formula; symmetry; case; functional; surface energy γ [J/m^2]
Pt₂Tc₅; Ibam; (101)-oriented surface; ML-r2SCAN; 2.64
Ta₄InSe₄S₄; F4̄3m; (110)-oriented surface; ML-r2SCAN+rVV10; 0.74
LiBiCuScS4; P63/m; (21-30) surface; ML-r2SCAN+D4; 0.52
SrSe₂S; Cmm2; (130)-oriented surface; ML-r2SCAN+rVV10; 0.48
Sc₂K₄O₅; Cm; (001)-oriented surface; ML-r2SCAN+rVV10; 0.57
Ir₃Mo₃C; Fd3̄m; (110)-oriented surface; ML-r2SCAN; 2.85
Al₁₃SbAs₇P₇; R3; (123̄8)-oriented surface; ML-r2SCAN; 0.86
Be₄O₇F; Imm2; (013)-oriented surface; ML-r2SCAN; 0.66